Estimates, from a fitted model

Columns: ML-estimated static dielectric constant; ML-estimated thermal conductivity [W/m·K]; ML-estimated bulk modulus [gigapascals]; ML-estimated fundamental gap [electron-volts]
Br6Cl4N2P2Zn3 is 5.6 0.79 13.8 4.25
LiO5SSb is 9.4 1.7 30.6 4.55
Ag3InS3 (R3c) is 14.8 0.32 43.6 1.72
RbS3Ta is 33.1 1.0 29.2 1.05
CsSrAsO4 is 9.9 1.6 49.1 5.32
Rb2BaMo2O8 (R-3m) is 8.5 1.4 36.5 4.44
In0.7Yb0.3SbO4 (C2/c) is 13.6 6.6 178 3.65
DyKO2 is 12.3 5.1 86 5.75
CaLiO4V is 9.1 3.9 71 3.58
Er0.95Lu0.05Mn2O5 is 19.5 2.1 166 1.45
BH4INa2O4 (P4/nmm) is 5.7 1.4 27.7 5.18
Sr0.7Co0.3S is 11.6 1.5 54 1.63
VSrAgO4 is 11.5 1.3 73 2.75
Li0.8Ti2H0.2O4 is 23.7 2.6 140 0.71
AgF10FeSe is 5.5 0.9 22.2 2.91
In2O4Zn is 9.9 12 168 3.07
Sr5Ta3.31Nb0.69O15 is 33.6 1.5 128 4.22
AlFeO6S is 8.4 5.5 74 2.91
KLiO is 10.0 3.0 40.6 4.05
Gd2Ge3N4O3 is 12.7 6.3 132 3.72
O3SrY (Pnma) is 19.7 3.4 114 4.11
Ba2Dy0.2Ho0.8NbCe0.018O6.04 is 40.4 2.5 146 3.80
Na3TaB0.076Se0.4115S3.7035 is 9.7 0.71 24.5 2.72
KScGe3O8 is 9.3 2.6 74 5.09
Ba4BiIn3O10 is 26.3 1.3 100 2.88
CaO8Se2Zn is 9.1 2.1 67 4.60
Bi3Nb3O20PbSr6 is 64 1.0 114 2.70
Br6CZn is 4.68 0.9 8.7 4.27
Ba3O12Ti4Zn is 75 1.8 124 3.37
K4HgSb2 is 8.6 1.0 14.4 1.23
Sr2Fe4CoGe4O15 is 9.9 2.0 99 2.57
InAs0.21P0.79 is 12.9 17 66 1.18